At the ML-DFT (r2SCAN) level, Ni7Ru (space group Fm-3m) shows a reflectance at 650 nm of 70.1 %. At the ML-r2SCAN+rVV10 level, Ge2Sb2Te5 (0001) [P-3m1]/CuI (110) [F-43m] shows a shortest film–substrate distance of 2.75 angstrom. At the ML-DFT (r2SCAN) level, a neutral Ir vacancy in Cd2RuIrO6 (space group C2/m) (Ir-rich) shows a change in net magnetic moment of 2.19 μ_B. According to ML-DFT (r2SCAN), GeO5Te (space group Cc) has a Debye temperature θ_D of 423 K. At the ML-DFT (r2SCAN) level, a neutral Re vacancy in TaReB (space group Ima2) (Re-rich) shows a change in net magnetic moment of 0.00 μ_B. According to ML-DFT (r2SCAN), Cl5FrPb2 (space group I4/mcm) has a bandgap (r2SCAN, SOC not included) of 4.04 eV. At the ML-r2SCAN with spin–orbit coupling level, LaNbPt2Sn2 (space group P21) shows a spin splitting Δ_CB of 16.6 meV. At the ML-DFT (r2SCAN) level, Al6Ca2PdSe10 (space group I-42m) shows a c-axis electron effective mass of 1.91 m_e. According to ML-r2SCAN with spin–orbit coupling, Au14SSe22Sn (space group R-3m) has a r²SCAN bandgap including SOC of 0.22 eV. At the ML-DFT (r2SCAN) level, AlIn2 (space group Ibam) shows an average interband ε₂ between 800 and 2500 nm of 87.5. At the ML-r2SCAN+rVV10 level, BaCsFSb (space group P4/nmm) shows an interband part of Im ε(ω) at a photon energy of 1.25 eV of 0.293. According to ML-HSE06, on the structure from r2SCAN+U, of the electrons alone, at long wavelengths, O10PtU2W (space group Pba2) has a refractive index (RI) of 2.19. At the ML-DFT (r2SCAN) level, Ag2CuF6Ga (space group P21/c) shows a degree of transport spin polarisation of -59 %. At the ML-DFT (r2SCAN) level, Ag2Sc3Si4 (space group C2/m) shows a B/G of 2.00. According to ML-DFT (r2SCAN), P2Pd7SnTe2 (space group I4/mmm) has a ρλ along the most favorable axis of 12.7 ×10⁻¹⁶ Ω m². At the ML-r2SCAN+rVV10 shifted to the HSE06 gap level, C13H12O3 (space group P21) shows an ideal solar cell efficiency η (thickness L = 0.5 μm, direct absorption) of 0.4 %. According to ML-r2SCAN+rVV10 shifted to the HSE06 gap, GeNdTe3 (space group R-3) has a n_⊥c (λ = 589 nm) of 3.91. According to ML-r2SCAN+U, La3GaO (space group Pm-3m) has a density ρ of 6.72 g/cm3. At the ML-r2SCAN shifted to the HSE06 gap level, K3NO3 (space group I4cm) shows an ideal solar cell efficiency η (thickness L = 0.5 μm, direct absorption) of 26.9 %. According to ML-DFT (r2SCAN), Co3Li4RuSiTa (space group P4/nbm) has a lowest plasma frequency ω_p of 1.51 eV. At the ML-r2SCAN shifted to the HSE06 gap level, AgO8ScSe2 (space group P-1) shows a static electronic birefringence of 0.053. According to ML-DFT (r2SCAN), Sc3Sn4Ga2 (space group C2/m) has an average interband ε₂ between 800 and 2500 nm of 47.5. According to ML-r2SCAN with spin–orbit coupling, SrHf2O5 (space group Amm2) has a valence-band spin splitting Δ_v of 0.97 meV. According to ML-DFT (r2SCAN), AlLaPt3 (space group I4mm) has a heat of formation with spin-orbit effects included of -1.11 eV per atom.